Cu2HgSnTe3S (Cm), (001) surface
functional: ML-r2SCAN meta-GGA
surface energy: 0.28 J/m2

Ni<sub>3</sub>Si(110)/ZnAl<sub>2</sub>Te<sub>4</sub>(100) contact
functional: ML-r2SCAN+rVV10 with HSE06 band edges
remark: this method failed a lab check
electron barrier: 1.55 eV

a-Te<sub>0.63</sub>Bi<sub>0.2</sub>Ga<sub>0.17</sub>O<sub>1.815</sub>
functional: ML-r2SCAN+rVV10
remark: a learned potential made the glass
formation energy: -1.29 eV/atom

Pa<sub>4</sub>MnO<sub>10</sub> (I4/m, No. 87)
functional: ML-r2SCAN+U
formation energy: -3.73 eV/atom

SnAl electrode on a-ZrO<sub>2</sub>
functional: ML-r2SCAN meta-GGA
remark: a learned potential made the glass; this method failed a lab check
effective work function: 3.74 eV

NbTaLi<sub>6</sub>S<sub>8</sub> (P-4m2, No. 115), (001) face, from the bulk band edges
functional: ML-HSE06 hybrid DFT
ionization potential: 6.33 eV

ZnGa<sub>2</sub>S<sub>4</sub>(100) deposited on Ba<sub>2</sub>SnO<sub>4</sub>(001)
functional: ML-r2SCAN+rVV10
remark: this method failed a lab check
work of separation: 0.23 J/m²

W<sub>3</sub>SrK<sub>2</sub>Se<sub>3</sub>O<sub>20</sub> (R-3, No. 148)
functional: ML-HSE06 hybrid DFT
electronic permittivity: 3.13

Sn(100) bonded to Mo<sub>2</sub>C(110) (ζ-Fe2N structure)
functional: ML-r2SCAN+rVV10
remark: this method failed a lab check
work of separation: 2.80 J/m²

CoLi<sub>5</sub>F<sub>8</sub> (Cmmm, No. 65)
functional: ML-r2SCAN+U
formation energy: -2.91 eV/atom

DyBi2O4Br (P4/mmm)
functional: ML-r2SCAN and r2SCAN+rVV10
electronic permittivity: 5.36

In0.6875Al0.3125As0.5625P0.4375/In0.25Al0.75As on InAs(001)
functional: ML-HSE06+SOC
remark: this method failed a lab check
hole barrier from the first layer into the second: -0.02 eV

titanium trisulfide (TiS<sub>3</sub>) (P2<sub>1</sub>/m, No. 11), (001) face, from the bulk band edges
functional: ML-HSE06 hybrid DFT
ionization potential: 5.88 eV

C<sub>3</sub>Al (I4/mmm, No. 139), (112) face
functional: ML-r2SCAN meta-GGA
surface energy: 0.50 J/m2

W(110) bonded to La<sub>2</sub>O<sub>3</sub>(0001) (A-type sesquioxide structure)
functional: ML-r2SCAN+rVV10 with HSE06 band edges
electron barrier: 1.45 eV

Ba<sub>4</sub>MgSi<sub>4</sub>N<sub>8</sub>F<sub>2</sub> (P2<sub>1</sub>/c, No. 14)
functional: ML-HSE06 hybrid DFT
electronic permittivity: 4.03